Machine-learning estimates, not calculations

With ML-r²SCAN+rVV10, we obtain for cubic ZrO$_{2}$(111) on top of triclinic HfZrO$_{4}$(001) [baddeleyite (001)] a work of separation of 1.75 J/m².